A fitted model's guesses for materials that may not exist (not first-principles results):

Crystal  Space group  System  Theory  Result
Mg2InSi2  P4/mbm, no. 127  -  ML-DFT (r2SCAN)  shear modulus 24.7 GPa
LiDyTiO4  P4/nmm, no. 129  for T = 300 K  ML-DFT (r2SCAN)  isotopically pure lattice thermal conductivity 5.8 W/(m K)